Estimates for ideal, clean interfaces

- Zr(0001) (P63/mmc)/MnO2(110) (P42/mnm) interface: ML-r2SCAN+rVV10 (remark: this method failed a lab check: work of separation) work of separation (WoS) 4.59 J/m²
- LiCl(001)/Co(0001) interface: ML-r2SCAN+rVV10 (remark: this method failed a lab check: a work of adhesion's change between two substrates) interfacial cleavage energy 0.4 J/m²